Surrogate-model predictions

sodium(110) (Im-3m)/Sr2PdO3(001) (Immm) interface by surrogate r2SCAN+rVV10 (remark: this method failed a lab check: work of separation) => ideal work of separation (W_sep) 0.61 J/m^2
Fm-3m Au(111) on P63mc AlN(0001)A by surrogate r2SCAN+rVV10 (remark: this method failed a lab check: work of separation) => ideal work of separation (W_sep) 1.67 J/m^2
TiRe(100) (Pm-3m)/hafnium disilicide (010) (Cmcm) interface by surrogate r2SCAN+rVV10 => ideal work of separation (W_sep) 5.8 J/m^2
LuRh2(100) (Fd-3m)/bismuth vanadate (010) (C2/c) interface by surrogate r2SCAN+rVV10 (remark: this method failed a lab check: work of separation) => ideal work of separation (W_sep) 2.23 J/m^2
Pnna BiNbO4(010) on I-42d CuInSe2(103) by surrogate r2SCAN+rVV10 => ideal work of separation (W_sep) 0.49 J/m^2
P4/nmm PrOI(001) on P213 OsSi(100) by surrogate r2SCAN+rVV10 => ideal work of separation (W_sep) 0.59 J/m^2
cadmium(0001) (P63/mmc)/copper dialuminide (110) (I4/mcm) interface by surrogate r2SCAN+rVV10 => ideal work of separation (W_sep) 1.33 J/m^2
AgIn5Se8(001) (P-42m)/rubidium germanium iodide (100) (Pm-3m) interface by surrogate r2SCAN+rVV10 => ideal work of separation (W_sep) 0.25 J/m^2
Hf3Si2(100) (P4/mbm)/MgAu(110) (Pm-3m) interface by surrogate r2SCAN+rVV10 => ideal work of separation (W_sep) 2.4 J/m^2
tantalum hemicarbide (0001) (P-3m1)/silver indium selenide (103) (I-42d) interface by surrogate r2SCAN+rVV10 (remark: this method failed a lab check: work of separation) => ideal work of separation (W_sep) 2.81 J/m^2
silver(100) (Fm-3m)/NaErS2(10-14) (R-3m) interface by surrogate r2SCAN+rVV10 (remark: this method failed a lab check: work of separation) => ideal work of separation (W_sep) 0.86 J/m^2
Pnma PrScO3(100) on F-43m AlP(110) by surrogate r2SCAN+rVV10 => ideal work of separation (W_sep) 1.91 J/m^2